Neural-network predictions for real and hypothetical materials:

[ML-r²SCAN] Nb3C4 (space group Immm): average linear thermal expansion coefficient at room temperature = 6 10⁻⁶/K
[ML-r2SCAN, quasi-harmonic to first order] FeYTeO6 (space group P6_322): mean linear thermal expansion coefficient at room temperature from r2SCAN = 5 10⁻⁶/K
[ML-r2SCAN, quasi-harmonic to first order] anti-Th3P4-type La4Sb3: mean linear thermal expansion coefficient at room temperature from r2SCAN = 12 10⁻⁶/K
[ML-r2SCAN, quasi-harmonic to first order] Fe6GdGe4 (space group P-6m2): mean linear thermal expansion coefficient at room temperature from r2SCAN = 13 10⁻⁶/K
[ML-r2SCAN, quasi-harmonic to first order] BaAu2F8 (space group I422): mean linear thermal expansion coefficient at room temperature from r2SCAN = 21 10⁻⁶/K
[ML-r2SCAN+rVV10] Al2SbAs (space group P4/mmm): average linear thermal expansion coefficient at room temperature = 7 10⁻⁶/K
[ML-r2SCAN, quasi-harmonic to first order] YNiIr (space group Imma): mean linear thermal expansion coefficient at room temperature from r2SCAN = 9 10⁻⁶/K
[ML-r2SCAN, quasi-harmonic to first order] Al3LuS6 (space group R3): mean linear thermal expansion coefficient at room temperature from r2SCAN = 9 10⁻⁶/K